Surrogate-model predictions

ML-predicted r2SCAN+rVV10 run on C49-type ZrSi2(001) covered by Ag(001) (remark: this method has passed no lab check, and failed one on pairs that react) finished: work of separation (WoS) = 2.08 J/m²